Estimated by a model fitted to DFT

hexagonal LiPd(10-10)/tetragonal BaNb$_{4}$O$_{6}$(001) junction
functional: ML-estimated r²SCAN+rVV10
interface separation energy: 2.02 J/m^2

P63/mmc CuAlO2(10-10) on I41/a BaMoO4(001)
functional: ML-estimated r²SCAN+rVV10
interface separation energy: 0.65 J/m^2